README: all listed values are machine-learned estimates of what the stated method would give and should not be cited as calculations or measurements. Some random noise has been added.

In ML-HSE06, the pair dissociation energy (energy needed to split the neutral pair into isolated neutral defects) associated with silicon containing the Ru-on-Si substitution and one C atom in an interstitial position as nearest neighbours is 1.37 eV.
The association energy (energy released on pairing, with all species neutral) that ML-HSE06 assigns to SiGe, ordered as zinc blende (the real alloy is random) containing Ni at a site normally held by Ge and one Sr atom in place of a host Ge atom as nearest neighbours is 1.3 eV.
Going by ML-HSE06, the binding energy for a complex of one B atom in place of a host Si atom and Al at a site normally held by Si at nearest-neighbour separation in silicon (remark: all defects neutral) should be about 0.08 eV.
For the pairing energy (isolated neutral defects minus neutral pair, positive if bound) for a pair of adjacent defects in silicon comprising substitutional Ta and a vacant lattice site, the ML-HSE06 value is 2.68 eV.
For the defect-pair binding energy (all species neutral, positive for attraction) of interstitial Ti and interstitial Co on neighbouring sites in silicon, ML-HSE06 yields 1.75 eV.
[ML-HSE06] The defect-pair binding energy (all species neutral, positive for attraction) for the Ta interstitial and C at an interstitial site side by side in SiGe (F-43m) is 1.5 eV.
What does ML-HSE06 give for the interstitial-to-cluster binding energy of the Ta_i defect held at the dopant-decorated vacancy C2V in Si (Fd-3m) (remark: all defects neutral)? 4.7 eV.
The ML-HSE06 prediction for the interstitial-to-cluster binding energy of the complex formed when one Ta atom in an interstitial position joins a monovacancy with three Mg substituted in its first shell in Si (remark: all defects neutral) is 2.15 eV.
The table lists the ML-HSE06 total vacancy-dopant binding energy for a vacancy whose nearest neighbours include one Be and three Bi in Ge (remark: all defects neutral) as about 5.79 eV.
